Approximate values: calculated results with some random noise added.

Property: dopant energy at the interface relative to that in bulk GaN; system: O incorporated on the N sublattice at the Al<sub>0.25</sub>Ga<sub>0.75</sub>N-on-GaN(0001) interface (sheet concentration of 2.85×10¹⁴ atoms/cm²); approximate HSE06 value: about 0.02 eV.
For the E<sub>c</sub>(Sc<sub>4</sub>C<sub>3</sub>) - E<sub>c</sub>(HfZrO<sub>4</sub>) of I-43d Sc4C3(100) on P-1 HfZrO4(001) [baddeleyite (001)], approximate r²SCAN+rVV10 with HSE06 band edges yields -0.23 eV.
Q: What is the approximate HSE06 (2−/1−) double acceptor level below the conduction band for the vacancy–O complex (V<sub>Si</sub>–O<sub>i</sub>) in 4H-silicon carbide (#186) (remark: v_Si–O_i(-2) can rearrange into a lower defect; v_Si–O_i can rearrange into a lower defect)? A: 0.7 eV.
The approximate HSE06 change in the band offsets of Si<sub>0.5</sub>Ge<sub>0.5</sub> relative to Si for O in an interfacial interstitial site of the Si<sub>0.5</sub>Ge<sub>0.5</sub>/Si(110) heterostructure (sheet concentration of 1.19×10¹⁴ atoms/cm²) (remark: the alloy is an ordered stand-in) is about -0.01 eV.
For the 2D heterostructure PdS<sub>2</sub>/PtSeTe, the approximate r²SCAN+rVV10 with HSE06 band edges E<sub>c</sub>(PdS<sub>2</sub>) - E<sub>c</sub>(PtSeTe) is -0.42 eV.
